| crystal | symmetry | method | highest zone-center longitudinal optical phonon frequency [cm-1] |
|---|---|---|---|
| Al3 Ga2 In15 Sb20 | Cc | ML-r2SCAN+rVV10 | 305 |
| La1 Po6 Y3 | P21/m | ML-r2SCAN+rVV10 | 174 |
| SrTeO3 | P21/c | ML-r2SCAN | 785 |
| Ca1 F5 Mn1 | C2/c | ML-r2SCAN+U | 715 |
| As4 Ba1 Ge2 N8 | P4/mmm | ML-r2SCAN | 980 |
| Ca1 O4 S1 | P21/c | ML-r2SCAN | 1248 |
| As2 Pt1 S12 Sb6 Se2 | P-1 | ML-r2SCAN+rVV10 | 399 |
| Mg2Ti3Te8 | C2/m | ML-r2SCAN | 275 |
| Co1 F1 Fe1 K1 O3 | P-6m2 | ML-r2SCAN | 732 |
| O4 Rh1 Sb1 | C2/m | ML-r2SCAN+rVV10 | 709 |
| Cu3 S4 Ta1 | P-43m | ML-r2SCAN | 432 |
| Sr3CaCoO6 | R-3c | ML-r2SCAN+U | 584 |